Neural-network predictions:

When the (21-32) surface plane of BaNi5 (space group P6/mmm, no. 191) is calculated with ML-r²SCAN, the work function is 3.11 eV. We ran ML-HSE on an iron dopant on a zinc site in ZnAlSbTe (space group R3m, no. 160) (remark: further charges may be stable) and found that its transition level above valence band (0/-1) is 1.33 eV. When Zn3W2O9 (space group P21/m, no. 11) is calculated with ML-r²SCAN, the electronic permittivity by r2SCAN is 3.30. We ran ML-r²SCAN+rVV10 on Ca(001) in contact with Na2O(111) (remark: this method failed a lab check) and found that its work of separation is 0.43 J/m². We ran ML-r²SCAN on the (011) surface plane of cesium sulfide (space group Pnma, no. 62) and found that its ionization energy is 2.49 eV. We ran ML-HSE on KGdCuMoO6 (space group P1, no. 1) and found that its predicted band gap is 3.25 eV. We ran ML-r²SCAN with HSE06 band edges on Hf5Si3 on Si(001), with segregated P (remark: this method failed a lab check) and found that its electron barrier is 0.29 eV. We ran ML-r²SCAN+rVV10 with HSE06 band edges on AgMg(110) in contact with rutile-structured TiO2(110) and found that its electron barrier is 0.40 eV. When amorphous Ga18Fe58Te24 is calculated with ML-r²SCAN with HSE06's shift (remark: a learned potential made the glass; this method failed a lab check), the predicted Tauc gap is 2.06 eV. When GaAlS3 (space group P3c1, no. 158) is calculated with ML-r²SCAN+rVV10, the mean lattice thermal conductivity with one isotope of each element at 300 K by the Boltzmann equation in r2SCAN is 12.5 W/(m K). We ran ML-r²SCAN on W2B on a Ge(111) substrate and found that its interface energy is 1.92 J/m². We ran ML-r²SCAN on the (11-22) surface of Sc2SiInSe (space group P-6m2) and found that its work function is 3.79 eV.